V2Zn2Fe2Ni9Te3 (P-6m2) by ML-r2SCAN meta-GGA -> rms Fermi velocity 2.38 ×10⁵ m/s
Ca2SmAg6 (P6/mmm) by ML-r2SCAN meta-GGA -> resistivity times mean free path 14.9 ×10⁻¹⁶ Ω m²